formula & symmetry & functional & C44 [GPa] \\
\hline
Ba$_{3}$Pd$_{4}$Ti$_{2}$ & C2/m & ML-r2SCAN meta-GGA & 15.6 \\